Estimated by a model fitted to DFT

- α-Al2O3, N_O substitutional defect as a nearest neighbour of Be at a site normally held by Al: ML-HSE06 (remark: shallow levels aren't counted) +4/+3 thermodynamic level (from VBM) 0.6 eV
- sphalerite (ZnS), Sr_Zn substitution paired with a Li_i interstitial: ML-estimated HSE06 binding energy (positive if they attract) (Sr_Zn(0) + Li_i(0) → Sr_Zn–Li_i(0)) 0.19 eV